compound & space group & case & functional & remark & result \\
\hline
tetragonal Ra$_2$Np$_5$O$_9$ & P4/mmm & (001) face & ML-r2SCAN & - & surface energy σ 0.80 J/m2 \\
InGaP (43.75% In)/In$_{0.0625}$Al$_{0.5625}$Ga$_{0.375}$As$_{0.3125}$P$_{0.6875}$ on a (001) In$_{0.25}$Al$_{0.75}$As substrate & - & - & ML-HSE06 + spin-orbit coupling & this method failed a lab check & valence-band edge of In$_{0.4375}$Ga$_{0.5625}$P above that of In$_{0.0625}$Al$_{0.5625}$Ga$_{0.375}$As$_{0.3125}$P$_{0.6875}$ 0.05 eV \\
tetragonal Ce$_2$Sm$_4$Mn$_3$Sn & P4/mmm & (113) face & ML-r2SCAN & - & work function φ 3.19 eV \\
TiCo4Au & F-43m & (110) surface & ML-RPBE & - & E$_{ads}$(S) from RPBE -2.37 eV \\
tetragonal CsDySe$_4$ & P4/nbm & bromine substituting for selenium ($\mathrm{Br_{Se}}$) & ML-HSE06 & further charges may be stable; 4f levels left out & donor level (0/+1) above E$_v$ 0.21 eV \\
CaInBi & P3m1 & - & ML-r2SCAN+rVV10 & - & modulus of elasticity in shear 19.0 GPa \\
amorphous Si73Mg27 oxynitride with 55% N & - & - & ML-r2SCAN with HSE06's shift & a learned potential made the glass; this method failed a lab check & predicted E$_{Tauc}$ 5.00 eV \\
Fm-3m BaF2(111) on P-3m1 SrZn2P2(10-11) & - & - & ML-r2SCAN+rVV10 with HSE06 band edges & - & valence-band edge of BaF$_2$ above that of SrZn$_2$P$_2$ -5.99 eV \\